Neural-network predictions for materials that may not exist.

Crystal; Symmetry; Method; ΔH_f [eV/atom]
CdY3; P6_3/mmc, No. 194; ML-r2SCAN; -0.17